Estimated by a model fitted to DFT

Task: estimate the ML-hybrid DFT (HSE06) result for In on Si's site next to Te on O's site in ZrSiO4 (I41/amd) (remark: shallow levels aren't counted).
Answer: (3+/2+) charge transition level above the VBM 1.24 eV

Task: estimate the ML-hybrid DFT (HSE06) result for Zn_C–Al_C in diamond (C) (remark: shallow levels aren't counted).
Answer: acceptor ionization energy (0/-) 1.91 eV